MoS₂ (0001) [P6₃/mmc]/AgGaSe₂ (101) [I-42d] stack | ML-r2SCAN+rVV10 with HSE06 band edges | valence band offset (MoS₂ relative to AgGaSe₂): -0.02 eV
P21/m In6S7(001) on Pca21 ZrO2(110) | ML-r2SCAN+rVV10 with HSE06 band edges | valence band offset (In₆S₇ relative to ZrO₂): 2.86 eV
P3121 Te(10-10) on P42/nmc HfO2(100) | ML-r2SCAN+rVV10 with HSE06 band edges | valence band offset (Te relative to HfO₂): 2.63 eV
ZnSe (110) [F-43m]/La₂O₂S (01-11) [P-3m1] stack | ML-r2SCAN+rVV10 with HSE06 band edges | valence band offset (ZnSe relative to La₂O₂S): 0.82 eV